Rough figures, taken from calculations and perturbed at random.

For a system consisting of a Si–vacancy defect pair (Si(Hf)–V(O)) in HfO2 (Pca2_1, #29), the approximate HSE (1-/2-) charge transition level below the CBM is about 1.3 eV.
Here the energy to transfer the dopant from the Si0.5Ge0.5 interior to the interface for Sn_Ge or Sn_Si at the Si0.5Ge0.5/Si(001) interface (sheet concentration of 0.84×10¹⁴ atoms/cm²) (remark: the alloy is an ordered stand-in) is given by approximate r²SCAN as about 0.1 eV.
What does approximate HSE give for the highest TS energy among impurity hops of migration of the N(P)–V(P) pair in zinc blende GaP (F-43m, #216, q = -1)? 2.42 eV.
Applied to a F–F defect pair (F(O)–F(i)) in bixbyite In2O3 (remark: F_i can rearrange into a lower defect), approximate PBE0 gives the pairing energy (F(O) (q = +1) + F(i) (q = 0) ⇌ (F(O)–F(i)) (q = +1), energy cost of separating the pair) as -0.22 eV.
Applied to 1L-WTeSe/1L-GaS (remark: this method failed a lab check: barrier for holes), approximate r2SCAN+rVV10 with HSE06 band edges gives the valence band step from the top layer to the bottom layer as about -1.6 eV.
Evaluating the valence band step from the substrate to the film for an InGaO3(0001)/BiO2(100) heterostructure with approximate r2SCAN+rVV10 with HSE06 band edges gives about 0.18 eV.
Note that the approximate r2SCAN+rVV10 interface separation energy for a Ni3Ge(111)/Ti(0001) junction is about 5.13 J/m2.
Approximate r²SCAN predicts the 2D migration barrier in the (0 0 1) plane for C migration by the interstitial mechanism in WSe2 (P63/mmc, bulk 2H, charge 0) to be 1.7 eV.
This section concerns a trigonal SiO2(10-10)/AlN(11-20) heterostructure, whose conduction band step from the substrate to the film in approximate r2SCAN+rVV10 with HSE06 band edges is about -0.01 eV.
In the case of the MoSi2(001)/BaSrTi2O6(100) [perovskite (110)] contact (remark: this method failed a lab check: a barrier's change between two metals on one substrate), the Schottky barrier height for electrons from approximate r2SCAN+rVV10 with HSE06 band edges is about -0.2 eV.
The energy barrier for three-dimensional migration for interstitial Pd diffusion in rock salt MgO (Fm-3m, #225, q = 0), according to approximate HSE, is about 0.19 eV.
The value we adopt for the approximate HSE (0/2-) charge transition level below the CBM of a Ca–Si defect pair (Ca(Zr)–Si(Zr)) in monoclinic ZrO2 (P2_1/c, #14) (remark: the host may rearrange around Ca_Zr–Si_Zr(0)) is about 3.69 eV.
